Crystal & Symmetry & Theory & Distance to the next conduction band of its spin [eV] \\
\hline
Ce$_{2}$TlH$_{6}$BrCl$_{2}$ & R-3m & ML-r2SCAN+rVV10 & 0.01 \\
Mo$_{3}$HSF$_{23}$ & P4$_{2}$mc & ML-r2SCAN & 0.01 \\
Cs$_{2}$IrAu$_{2}$F$_{4}$ & C2/m & ML-r2SCAN & 0.58 \\
TlVInW$_{2}$NCl$_{14}$ & C2 & ML-r2SCAN+U+rVV10 & 0.28 \\